Estimates, from a fitted model

For each compound: ML-estimated atomic volume [Å³ per atom]; ML-estimated room-temperature thermal conductivity [W/(m K)]
Dy1 H3 Li2 O4 = 9.74 3.8
Cu2VS3(PS4) = 20.9 1.7
Na3AuSn4 = 27.3 4.7
Bi1 K1 Te4 = 36.2 0.9
KBH3Te6F5 (P21) = 21.0 0.79
CuH₅C₂O₄Br₀.₀₄Cl₀.₉₆ = 10.43 1.6
Cl2 F4 H5 O6 Rb1 = 13.07 0.8
NbH5C3RuBr5 (Pna21) = 18.52 1.6